Machine-learning estimates, not calculations

Within ML-predicted r2SCAN+rVV10, F-43m CuCl(110) on F-43m CdSe(110) is found to have a work of separation of 0.32 J/m2. Within ML-predicted r2SCAN+rVV10, P42/n Hf3Ge(100) on I4/mmm Ba4Sb2O(001) (remark: this method failed a lab check: work of separation) is found to have a work of separation of 1.49 J/m2. Within ML-predicted r2SCAN+rVV10, a fcc platinum(110)/hexagonal nickel antimonide (10-11) stack is found to have a work of separation of 3.55 J/m2. a NaCl-type ThGe(100)/trigonal tantalum hemicarbide (0001) stack was studied in ML-predicted r2SCAN+rVV10, where its work of separation equals 3.25 J/m2. Within ML-predicted r2SCAN+rVV10, a rhombohedral scandium chloride (0001)/cubic boron phosphide (111)B stack is found to have a work of separation of 0.21 J/m2. Within ML-predicted r2SCAN+rVV10, P63/mmc Ti3Al(10-10) on P4/mmm NbRu(101) is found to have a work of separation of 4.47 J/m2. a cubic LiZn(111)/orthorhombic zirconium digermanide (021) stack was studied in ML-predicted r2SCAN+rVV10, where its work of separation equals 1.55 J/m2. Within ML-predicted r2SCAN+rVV10, Fm-3m Rb2PtCl6(100) on Ia-3 In2O3(100) is found to have a work of separation of 0.42 J/m2.